Task: estimate the ML-hybrid DFT (HSE06) result for tantalum cobalt indium germanide (Ta3CoIn3Ge2) (P4/mmm).
Answer: estimated band-gap energy 0.00 eV

Task: estimate the ML-DD-RSH-CAM with spin-orbit coupling result for CuTeSeCl (P2_1/c).
Answer: estimated band-gap energy 2.08 eV

Task: estimate the ML-hybrid DFT (HSE06) result for Zn12Si6RuPbO28 (C2).
Answer: estimated band-gap energy 2.02 eV

Task: estimate the ML-hybrid DFT (HSE06) result for Li3B4O6N (R3).
Answer: estimated band-gap energy 8.36 eV

Task: estimate the ML-hybrid DFT (HSE06) result for C7H7Nb2O8Pr (P-1) (remark: 4f levels left out).
Answer: estimated band-gap energy 3.97 eV

Task: estimate the ML-hybrid DFT (HSE06) result for C12H20NiN12Cs2O18 (P-1).
Answer: estimated band-gap energy 4.53 eV

Q: What does ML-hybrid DFT (HSE06) give for Li3CuCl2O4 (P3)?
A: The estimated band-gap energy is 2.17 eV.

Q: What does ML-DD-r2SCANH with spin-orbit coupling give for Y2MnS4 (Fd-3m)?
A: The estimated band-gap energy is 3.10 eV.